Calculated results with some random noise added

approximate HSE06 run on monoclinic HfO2, Sr_Hf substitutional defect paired with a single Sc atom replacing Hf at nearest-neighbour distance (remark: the host may rearrange around Sc_Hf–Sr_Hf(-1)) finished: -1/-3 level relative to the VBM = 1.78 eV